C14H13Cl5OZn (P-1) was studied in ML-r²SCAN+rVV10, where its estimated E_gap equals 3.5 eV.
Within ML-r2SCAN, Cs5Zr3Ti7Cu2Hg19 (Pm) is found to have an estimated E_gap of 0.0 eV.
Be3Ag6GeAs6 (I-4m2) was studied in ML-r2SCAN, where its estimated E_gap equals 0.0 eV.
Within ML-r2SCAN, barium silver selenide (BaAg2Se2) (I4_1/amd) is found to have an estimated E_gap of 2.3 eV.
Within ML-r2SCAN, scandium hafnium antimonide (Sc2HfSb3) (Immm) is found to have an estimated E_gap of 0.0 eV.
Within ML-r2SCAN, Mn6Nb7B4P4 (Cmm2) is found to have an estimated E_gap of 0.0 eV.
bismuth copper chloride (BiCuCl4) (R3) was studied in ML-r²SCAN+rVV10, where its estimated E_gap equals 1.7 eV.
titanium palladium antimonide (Ti3Pd4Sb4) (Pm) was studied in ML-r2SCAN, where its estimated E_gap equals 0.0 eV.